# Output of a DFT surrogate (not first-principles results)

Q: What does ML-r2SCAN+U give for LuTi2SbO8 (C2/m, #12) (remark: without LO-TO splitting)?
A: The highest Γ-point phonon frequency is 807 1/cm.

Task: estimate the ML-r2SCAN result for BeCdGe2As4 (I-4, #82).
Answer: static relative permittivity 15

Q: What does ML-r2SCAN give for an Ir3Sb electrode on a-HfSiO4, with 2 interfacial O atoms per nm² (remark: a learned potential made the glass)?
A: The W_sep (unrelaxed) is 0.9 J/m^2.

Q: What does ML-HSE06 give for a (021)-oriented surface of Sr4Mn3O10 (Cmce, #64) (from the bulk band edges)?
A: The VBM depth below vacuum is 6.0 eV.

Q: What does ML-r2SCAN+rVV10 with HSE06 band edges give for a P vacancy defect in CdGa2SiP4 (I-4, #82) (remark: further charges may be stable)?
A: The (-1/0) thermodynamic transition level above the valence band edge is 1.1 eV.

Task: estimate the ML-r2SCAN result for selenium in aluminum at 400 K.
Answer: free energy of grain boundary segregation -0.9 eV

Task: estimate the ML-r2SCAN+rVV10 with HSE06 band edges result for 1L-HfS2 contacted by NiTe2 (remark: this method failed a lab check).
Answer: n-type barrier height 0.3 eV

Q: What does ML-r2SCAN give for Au2Zr3V (R3m, #160)?
A: The bulk modulus B_0 is 122 GPa.

Q: What does ML-RPBE give for the (131) surface of Hf5ZrN6 (C2/m)?
A: The DFT (RPBE) adsorption energy for H* is -0.5 eV.

Q: What does ML-r2SCAN+rVV10 with HSE06 band edges give for a Gd-on-La substitution in BaLaAuSeS2 (Cmcm, #63) (remark: further charges may be stable; 4f levels left out)?
A: The (-1/0) thermodynamic transition level above the valence band edge is 2.4 eV.

Q: What does ML-r2SCAN+rVV10 give for a (010)-oriented surface of CuIn3P2Te2 (Cmm2, #35) (from the bulk band edges)?
A: The VBM depth below vacuum is 4.8 eV.

Task: estimate the ML-r2SCAN with hybrid band edges result for a film of a-TaO1.82N0.45 on SiGe (remark: a learned potential made the glass; this method failed a lab check).
Answer: conduction band offset ΔE_c (positive if lower in SiGe) 0.7 eV

Q: What does ML-r2SCAN give for the (20-1) surface of LaHfF7 (P21/c)?
A: The surface energy is 0.5 J/m^2.

Task: estimate the ML-r2SCAN+rVV10 result for 1L-GeSe contacted by Ru(10-10).
Answer: W_ad (unrelaxed) 3.9 J/m^2

Q: What does ML-r2SCAN with hybrid band edges give for amorphous Y0.8La0.2O1.5 on InAlAs2 (remark: a learned potential made the glass; this method failed a lab check)?
A: The conduction band offset ΔE_c (positive if lower in InAlAs2) is 1.7 eV.

Q: What does ML-r2SCAN+rVV10 give for the (111) surface of NaBi3S4 (Pm-3m)?
A: The WF is 3.9 eV.

Task: estimate the ML-PBEsol result for Sn5RuSb3 (P6_3/mcm, #193).
Answer: predicted E_gap 0.0 eV

Q: What does ML-r2SCAN give for the (150) surface of CaIrH3 (Cmcm)?
A: The WF is 3.4 eV.

Q: What does ML-r2SCAN+rVV10 with HSE06 band edges give for Cmc21 Ag2GeS3(100) on F-43m InP(110)?
A: The valence band offset ΔE_v (positive if lower in InP) is -0.4 eV.

Q: What does ML-r2SCAN give for CsKZnSn (C2)?
A: The conduction-band effective mass is 0.8 m_e.

Task: estimate the ML-r2SCAN result for K8BaCu4Si2O13 (C2/m, #12).
Answer: predicted E_gap 1.2 eV

Task: estimate the ML-r2SCAN result for ZnAl2P2S (Pca2_1, #29).
Answer: bulk modulus B_0 83 GPa

Q: What does ML-HSE06 + SOC give for In0.3125Ga0.6875As0.75Sb0.25/GaAs, (001) orientation, at the in-plane lattice constant of InAs (remark: this method failed a lab check)?
A: The conduction band offset ΔE_c (positive if lower in In0.3125Ga0.6875As0.75Sb0.25) is 0.0 eV.

Task: estimate the ML-r2SCAN result for a-SiMgOx (Si:Mg = 77:23) (remark: a learned potential made the glass).
Answer: formation energy -2.9 eV per atom

Task: estimate the ML-r2SCAN+rVV10 result for Tl2Hg2ZnS4 (C2/c, #15).
Answer: hole effective mass 1.0 m_e

Task: estimate the ML-r2SCAN with HSE06 band edges result for the 4H-SiC(0001)–RuGa interface (remark: this method failed a lab check).
Answer: n-type barrier height 1.4 eV

Q: What does ML-r2SCAN give for the B–Rh antisite pair in Rh2B (I4/mcm, #140) (charge: 0)?
A: The formation energy of a close antisite pair is 4.0 eV.

Q: What does ML-r2SCAN+rVV10 give for Cs2BaO2 (I4/mmm, #139)?
A: The G is 7 GPa.

Q: What does ML-HSE06 + SOC give for GaAs1−xSbx (x = 0.25)/AlxGa1−xSb (x = 0.3125), (110) orientation, at the in-plane lattice constant of GaAs0.625Sb0.375 (remark: this method failed a lab check)?
A: The conduction band offset ΔE_c (positive if lower in GaAs0.75Sb0.25) is 0.4 eV.

Task: estimate the ML-HSE06 result for RuBSe3 (P63/m).
Answer: formation enthalpy -0.3 eV per atom

Task: estimate the ML-r2SCAN+rVV10 result for hexagonal NbSe2(0001) on orthorhombic AlO2H(100) (remark: this method failed a lab check).
Answer: ideal work of separation 0.3 J/m^2

Task: estimate the ML-r2SCAN+rVV10 with HSE06 band edges result for cubic InSb(110)/rhombohedral SrNiF6(10-10).
Answer: valence band offset ΔE_v (positive if lower in SrNiF6) 3.4 eV